Estimated by a model fitted to DFT

## orthorhombic Sc2Se3(001)/cubic Ge(110) interface
surrogate r²SCAN+rVV10 results
work per unit area to separate the interface into two free surfaces: 1.14 J/m2